# Estimates from a network trained on simulations

molybdenum trioxide (100) [Pnma]/sodium yttrium sulfide (0001) [R-3m] stack, fit 2; ML-r2SCAN+rVV10 (remark: this method failed a lab check); ideal work of separation 0.46 J m-2
AlIn2YSe6 (P-421c); ML-HSE06; predicted VBM–CBM gap 2.08 eV
Ti-terminated tetragonal perovskite-structured lead titanate (100) with a tungsten (110) overlayer; ML-r2SCAN+rVV10 with HSE06 band edges; Schottky barrier height for electrons 0.41 eV
monolayer antimonene in contact with tantalum nitride (110); ML-r2SCAN+rVV10 with HSE06 band edges (remark: this method failed a lab check); Schottky barrier height for electrons 0.89 eV
BaMg3TiN4 (Cm); ML-G0W0 with spin-orbit coupling; predicted VBM–CBM gap 3.56 eV
Y3Si5 on Ga2AsSb (110); ML-r2SCAN; interface energy per unit area 0.02 J m-2
wurtzite-structured aluminum nitride (10−10) with a nickel (111) overlayer; ML-r2SCAN+rVV10 (remark: this method failed a lab check); ideal work of separation 2.57 J m-2
cadmium selenite (CdSeO3) (P21/c); ML-GW (G₀W₀@r2SCAN); predicted VBM–CBM gap 5.76 eV
TiGdNaI5Br (C2/c); ML-r2SCAN+rVV10; shear modulus G 7.4 GPa
nickel-tungsten-tantalum-scandium amorphous alloy (39 at.% Ni, 36 at.% W, 15 at.% Ta and 10 at.% Sc); ML-r2SCAN (remark: a learned potential made the glass); formation energy E_f 0.11 eV per atom
Pd3IrMg4Hf7 (R-3m), (10-14) surface; ML-r2SCAN; electron work function 3.59 eV
Sr3InP3 (Pnma), (210) surface, from the bulk band edges; ML-HSE06; valence band maximum below the vacuum level 3.55 eV
HgAg2SiTe4 (P-4); ML-HSE06; high-frequency relative permittivity 9.5
amorphous Si0.7Y0.3O1.85/InGaAs2 stack; ML-r2SCAN with hybrid band edges (remark: a learned potential made the glass; this method failed a lab check); conduction band offset (Si0.7Y0.3O1.85 relative to InGaAs2) 3.96 eV
B-type pentoxide-structured tantalum pentoxide (110) with a calcium (111) overlayer; ML-r2SCAN+rVV10 with HSE06 band edges; Schottky barrier height for electrons 0.53 eV
Sc2GeSe4 (Fd-3m), N on Se's site; ML-r2SCAN+rVV10 with HSE06 band edges (remark: further charges may be stable); (0/-) acceptor level above the valence band 0.00 eV